Machine-learning estimates, not calculations

surrogate HSE06 gives the Nb_Al-Y_Al pair in wurtzite AlN (remark: shallow levels aren't counted) a 0/-1 level relative to the VBM of 5.12 eV.
ML-estimated HSE06 gives the nearest-neighbour pair of Ca on the Zr sublattice and a single Mn interstitial in monoclinic ZrO2 (remark: shallow levels aren't counted) a transition level above valence band (+2/+1) of 1.77 eV.
surrogate HSE06 gives the Ca_Hf-Ni_i pair in monoclinic HfO2 (remark: shallow levels aren't counted) a +2/+1 ionization level above the VBM of 0.26 eV.
ML-estimated HSE06 predicts that Ca on Si's site next to Zn on Si's site in quartz (SiO2) (P3221) (remark: shallow levels aren't counted) has a (-1/-2) level measured from the valence band maximum of 3.45 eV.